# Surrogate-model predictions for known or invented materials (not calculations)

With ML-r²SCAN with HSE06 band edges, we obtain for a film of HfGa$_{3}$ on 6H-SiC(0001) (remark: this method failed a lab check) a barrier height Φ$_{Bn}$ of 0.9 eV.
Calculations on ZrOs on ZnO(10-10) with ML-r²SCAN with HSE06 band edges (remark: this method failed a lab check) yield a barrier height Φ$_{Bn}$ of -0.2 eV.
With ML-r²SCAN with HSE06 band edges, we obtain for a film of VNi$_{3}$ on SiGe(100) (remark: this method failed a lab check) a barrier height Φ$_{Bn}$ of 0.7 eV.
Calculations on YC2 on Si(001) with ML-r²SCAN with HSE06 band edges (remark: this method failed a lab check) yield a barrier height Φ$_{Bn}$ of 0.3 eV.
Calculations on a film of La$_{2}$Ni$_{3}$ on c-BN(110) with ML-r²SCAN with HSE06 band edges (remark: this method failed a lab check) yield a barrier height Φ$_{Bn}$ of 2.3 eV.
With ML-r²SCAN with HSE06 band edges, we obtain for ScH2 on O-terminated diamond(110) (remark: this method failed a lab check) a barrier height Φ$_{Bn}$ of 3.6 eV.
With ML-r²SCAN with HSE06 band edges, we obtain for a film of Be$_{5}$Au on H-terminated diamond(111) (remark: this method failed a lab check) a barrier height Φ$_{Bn}$ of 4.9 eV.
Calculations on LaZn4 on AlAs(001) with ML-r²SCAN with HSE06 band edges (remark: this method failed a lab check) yield a barrier height Φ$_{Bn}$ of 0.6 eV.
With ML-r²SCAN with HSE06 band edges, we obtain for a film of Ir on SiGe(100) (remark: this method failed a lab check) a barrier height Φ$_{Bn}$ of 0.8 eV.
Calculations on a film of CrB on In$_{2}$AsP(110) with ML-r²SCAN with HSE06 band edges (remark: this method failed a lab check) yield a barrier height Φ$_{Bn}$ of -0.2 eV.
With ML-r²SCAN with HSE06 band edges, we obtain for a film of PdH on ZnO(0001) (remark: this method failed a lab check) a barrier height Φ$_{Bn}$ of 0.6 eV.
Calculations on a film of OsO$_{2}$ on N-terminated diamond(111) with ML-r²SCAN with HSE06 band edges (remark: this method failed a lab check) yield a barrier height Φ$_{Bn}$ of 2.7 eV.
Calculations on a film of LuSi on CdZnTe$_{2}$(001) with ML-r²SCAN with HSE06 band edges (remark: this method failed a lab check) yield a barrier height Φ$_{Bn}$ of 0.5 eV.
Calculations on a film of PdPb$_{2}$ on AlN(000$\bar{1}$) with ML-r²SCAN with HSE06 band edges (remark: this method failed a lab check) yield a barrier height Φ$_{Bn}$ of 3.8 eV.
Calculations on a film of LaOs$_{2}$ on Ge(111) with ML-r²SCAN with HSE06 band edges (remark: this method failed a lab check) yield a barrier height Φ$_{Bn}$ of 0.5 eV.
With ML-r²SCAN with HSE06 band edges, we obtain for a film of Nb$_{3}$Au on ZnO(0001) (remark: this method failed a lab check) a barrier height Φ$_{Bn}$ of -0.7 eV.
Calculations on Ti2Cu3 on AlGaN2(000-1) with ML-r²SCAN with HSE06 band edges (remark: this method failed a lab check) yield a barrier height Φ$_{Bn}$ of 1.5 eV.
Calculations on a film of ZrIr$_{3}$ on Ge(111) with ML-r²SCAN with HSE06 band edges (remark: this method failed a lab check) yield a barrier height Φ$_{Bn}$ of 0.6 eV.
Calculations on a film of HfIr$_{3}$ on ZnO(10$\bar{1}$0) with ML-r²SCAN with HSE06 band edges (remark: this method failed a lab check) yield a barrier height Φ$_{Bn}$ of -0.2 eV.
Calculations on Hf4CuSi4 on 4H-SiC(0001) with ML-r²SCAN with HSE06 band edges (remark: this method failed a lab check) yield a barrier height Φ$_{Bn}$ of 1.0 eV.
Calculations on a film of Pt$_{2}$Ga$_{3}$ on AlN(000$\bar{1}$) with ML-r²SCAN with HSE06 band edges (remark: this method failed a lab check) yield a barrier height Φ$_{Bn}$ of 2.8 eV.
With ML-r²SCAN with HSE06 band edges, we obtain for CaGe on GaP(001) (remark: this method failed a lab check) a barrier height Φ$_{Bn}$ of 0.9 eV.
Calculations on a film of ZrZn$_{2}$ on diamond(110) with ML-r²SCAN with HSE06 band edges (remark: this method failed a lab check) yield a barrier height Φ$_{Bn}$ of 4.2 eV.
Calculations on a film of ZrPd$_{3}$ on AlN(10$\bar{1}$0) with ML-r²SCAN with HSE06 band edges (remark: this method failed a lab check) yield a barrier height Φ$_{Bn}$ of 2.8 eV.